Estimated by a model fitted to DFT

According to ML-predicted r2SCAN+rVV10, Cmce FeSi2(010) on Pnma NdBO3(101) has a work of separation of 0.88 J/m². According to ML-predicted r2SCAN+rVV10, P63/mmc Ti2AlN(0001) on I4/mmm Gd2BiO2(001) has a work of separation of 3.3 J/m². According to ML-predicted r2SCAN+rVV10, a TaO2(101) (P4_2/mnm)/Be(10-10) (P6_3/mmc) stack has a work of separation of 2.23 J/m². According to ML-predicted r2SCAN+rVV10, a Cu(111) (Fm-3m)/PbO(100) (Pbcm) stack (remark: this method failed a lab check: work of separation) has a work of separation of 0.78 J/m². According to ML-predicted r2SCAN+rVV10, P-3m1 Ni2In3(01-11) on I41md TaAs(001) has a work of separation of 2.97 J/m². At the ML-predicted r2SCAN+rVV10 level, a Pt6Si5(001) (P2_1/m)/Ir(100) (Fm-3m) stack shows a work of separation of 5.05 J/m². At the ML-predicted r2SCAN+rVV10 level, a TaSi2(10-10) (P6_422)/Cu2HgSiS4(110) (Pmn2_1) stack (remark: this method failed a lab check: work of separation) shows a work of separation of 1.53 J/m². At the ML-predicted r2SCAN+rVV10 level, I4/m Nb4N5(001) on R-3m HgIn(01-12) shows a work of separation of 1.15 J/m². At the ML-predicted r2SCAN+rVV10 level, a Ti2O(10-10) (P-3m1)/W2C(010) (Pbcn) stack shows a work of separation of 5.52 J/m². According to ML-predicted r2SCAN+rVV10, a W2C(010) (Pbcn)/TaN(100) (Fm-3m) stack has a work of separation of 4.06 J/m². According to ML-predicted r2SCAN+rVV10, an As2Se3(010) (P2_1/c)/KDyS2(10-14) (R-3m) stack has a work of separation of 0.36 J/m². At the ML-predicted r2SCAN+rVV10 level, a FePt(101) (P4/mmm)/RuGa2(001) (Fddd) stack (remark: this method failed a lab check: work of separation) shows a work of separation of 3.86 J/m². At the ML-predicted r2SCAN+rVV10 level, Fm-3m Pt(100) on Pbam Ru5Si3(010) shows a work of separation of 4.47 J/m². According to ML-predicted r2SCAN+rVV10, a LiCoO2(10-14) (R-3m)/Pb2ZrTiO6(100) (I4mm) [perovskite (110)] stack has a work of separation of 0.99 J/m². At the ML-predicted r2SCAN+rVV10 level, Pnma PtGe(011) on P-3m1 Tm2O2S(01-11) (remark: this method failed a lab check: work of separation) shows a work of separation of 1.1 J/m². At the ML-predicted r2SCAN+rVV10 level, a Cu(100) (Fm-3m)/Nb3Te4(10-10) (P6_3/m) stack shows a work of separation of 1.6 J/m².